ML-r²SCAN predicts that Al$_5$Th$_2$ (P4/m, #83) has a minimum plasma frequency of 2.78 eV.